Compound & Functional & Remark & Static relative permittivity εr \\
\hline
amorphous 50.9Ta2O5·27.7Al2O3·21.4TiO2 & ML-r2SCAN meta-GGA & a learned potential made the glass & 15 \\
amorphous 28.6Ta2O5·49.6HfO2·21.8Al2O3 & ML-r2SCAN meta-GGA & a learned potential made the glass & 15 \\
amorphous 41.5TiO2·37.3ZrO2·17.6HfO2·3.6Al2O3 & ML-r2SCAN meta-GGA & a learned potential made the glass & 23 \\
a-Hf0.93Si0.07O0.494N1.004 & ML-r2SCAN meta-GGA & a learned potential made the glass & 25 \\
amorphous 65.5SnO2·14.9P2O5·19.5ZrO2 & ML-r2SCAN meta-GGA & a learned potential made the glass & 12 \\
a-Hf27Ge30As5S38 & ML-r2SCAN meta-GGA & a learned potential made the glass & 20 \\
amorphous 76.5WO3·16P2O5·7.4Y2O3 & ML-r2SCAN meta-GGA & a learned potential made the glass & 9 \\
a-As3P97 & ML-r2SCAN meta-GGA & a learned potential made the glass & 10 \\
amorphous 71.7SnO2·21.4SrO·7P2O5 & ML-r2SCAN meta-GGA & a learned potential made the glass & 13 \\
amorphous 72.6HfO2·27.4Sc2O3 & ML-r2SCAN meta-GGA & a learned potential made the glass & 20 \\
amorphous 90.7TeO2·9.3Nb2O5 & ML-r2SCAN meta-GGA & a learned potential made the glass & 26 \\
amorphous Zn50Sn44In6 oxide & ML-r2SCAN meta-GGA & a learned potential made the glass & 15 \\
amorphous Ta68Hf23Zr9 oxide & ML-r2SCAN meta-GGA & a learned potential made the glass & 19 \\
amorphous 51.4ZnO·39.3GeO2·9.3P2O5 & ML-r2SCAN meta-GGA & a learned potential made the glass & 9 \\
a-Hf0.77Al0.23O1.565N0.213 & ML-r2SCAN meta-GGA & a learned potential made the glass & 18 \\
amorphous 64SiO2·36HfO2 & ML-r2SCAN meta-GGA & a learned potential made the glass & 7.1 \\
a-W39Si15P14Te32 & ML-r2SCAN meta-GGA & a learned potential made the glass & 19 \\
amorphous Al46B25Li20Si9 oxide & ML-r2SCAN meta-GGA & a learned potential made the glass & 6.4 \\
a-Al0.44Si0.42B0.14O0.768N0.628 & ML-r2SCAN meta-GGA & a learned potential made the glass & 8 \\
amorphous 59.4SnO2·14.3Ga2O3·18.3SiO2·8ZnO & ML-r2SCAN meta-GGA & a learned potential made the glass & 12 \\
amorphous Te58Pb25Al17 oxide & ML-r2SCAN meta-GGA & a learned potential made the glass & 18 \\
a-Hf0.6Mg0.4O0.734N0.577 & ML-r2SCAN meta-GGA & a learned potential made the glass & 19 \\
amorphous Si52N31H17 at 2.178 g/cm³ & ML-r2SCAN meta-GGA & a learned potential made the glass & 9 \\
a-Si9P45S46 & ML-r2SCAN meta-GGA & a learned potential made the glass & 6.3 \\